a-Pr0.5Zr0.5O1.5N0.17 on gallium nitride was studied in ML-r2SCAN with hybrid band edges (remark: a learned potential made the glass; this method failed a lab check; 4f levels left out), where its CBO (Pr0.5Zr0.5O1.5N0.17 relative to GaN) equals 1.42 eV.
Within ML-r2SCAN with hybrid band edges, amorphous Zr0.6La0.4O1.8 on InGaP2 (remark: a learned potential made the glass; this method failed a lab check) is found to have a CBO (Zr0.6La0.4O1.8 relative to InGaP2) of 1.72 eV.
a-Tm2O5 on SiGe was studied in ML-r2SCAN with hybrid band edges (remark: a learned potential made the glass; this method failed a lab check; 4f levels left out), where its CBO (Tm2O5 relative to SiGe) equals 2.19 eV.
a-Y0.5Sr0.5O0.91N0.23 on 4H-SiC was studied in ML-r2SCAN with hybrid band edges (remark: a learned potential made the glass; this method failed a lab check), where its CBO (Y0.5Sr0.5O0.91N0.23 relative to 4H-SiC) equals -0.50 eV.
Within ML-r2SCAN with hybrid band edges, amorphous Ba0.8Si0.2O1.2 on GaN (remark: a learned potential made the glass; this method failed a lab check) is found to have a CBO (Ba0.8Si0.2O1.2 relative to GaN) of 1.35 eV.
a-La0.9Sc0.1O1.5 on gallium nitride was studied in ML-r2SCAN with hybrid band edges (remark: a learned potential made the glass; this method failed a lab check), where its CBO (La0.9Sc0.1O1.5 relative to GaN) equals 1.72 eV.
Within ML-r2SCAN with hybrid band edges, a-Ti0.8Y0.2O1.16N0.5 on germanium (remark: a learned potential made the glass; this method failed a lab check) is found to have a CBO (Ti0.8Y0.2O1.16N0.5 relative to Ge) of 0.94 eV.
a-Hf0.9Al0.1O1.19N0.51 on gallium nitride was studied in ML-r2SCAN with hybrid band edges (remark: a learned potential made the glass; this method failed a lab check), where its CBO (Hf0.9Al0.1O1.19N0.51 relative to GaN) equals 1.17 eV.